Surrogate-model predictions

surrogate r²SCAN+rVV10 predicts that I4/mmm In(101) on I4/mcm Mo₂B(001) has an ideal work of separation of 2.9 J/m2.